compound; symmetry; theory; estimated band gap [eV]
Cs2ZnTiO4; I-4; ML-HSE06; 5.43
GaAl26P27; No. 216; ML-HSE06; 2.37
BeAl2SiN4; No. 121; ML-DD-RSH-CAM; 5.59
Sn31H34Co3O6P3; P1; ML-HSE06; 1.23
CdAlGaSnP4; No. 82; ML-HSE06; 2.04
Nb3Ge2SbO12; Pc; ML-GW (G0W0@r²SCAN); 3.53
CePdAl; F-43m; ML-HSE06; 0.00
BaCu6HgIn6O14; R-3; ML-HSE06; 1.68